# Properties predicted by machine learning for materials that may not exist

ML-r2SCAN gives La₃(CrO₆)(BO₃) (P6₃) an n-type DOS effective mass of 15 m_0.
ML-r2SCAN+rVV10 gives Si14H12BClN2O2 (C2/m) an n-type DOS effective mass of 2.2 m_0.
ML-r2SCAN+rVV10 predicts that C₁₄H₁₈Br₂Bi₂Pd (P1̄) has an n-type DOS effective mass of 5 m_0.
ML-r2SCAN+rVV10 predicts that Fr₂Rb₂CdAs₂ (R3̄m) has an n-type DOS effective mass of 0.22 m_0.
ML-r2SCAN predicts that Na₈SF₆ (R3̄) has an n-type DOS effective mass of 0.5 m_0.
ML-r2SCAN predicts that Ni₂HfF₈ (C2/m) has an n-type DOS effective mass of 20 m_0.
ML-r2SCAN predicts that ZnRuSbO6 (P42nm) has an n-type DOS effective mass of 3 m_0.
ML-r2SCAN predicts that YScO₂S (P2₁/m) has an n-type DOS effective mass of 1.6 m_0.
ML-r2SCAN+rVV10 predicts that Rb2Sr2SbP (Pm) has an n-type DOS effective mass of 0.22 m_0.
ML-r2SCAN predicts that TiBi2As2S8 (Pna21) has an n-type DOS effective mass of 3 m_0.
ML-r2SCAN+rVV10 predicts that C10H16MnO9Se (P21) has an n-type DOS effective mass of 7 m_0.
ML-r2SCAN predicts that SrCsSeF (P4/nmm) has an n-type DOS effective mass of 0.4 m_0.
ML-r2SCAN gives MgTeO₄ (P2/c) an n-type DOS effective mass of 0.4 m_0.
ML-r2SCAN gives Ba₂ZnCr₄CdO₁₆ (R3̄) an n-type DOS effective mass of 11 m_0.
ML-r2SCAN gives K₂Pu₃Hf₄Al₆N₁₅ (P1) an n-type DOS effective mass of 5 m_0.
ML-r2SCAN gives Cs₂RbPaF₈ (I4̄m2) an n-type DOS effective mass of 45 m_0.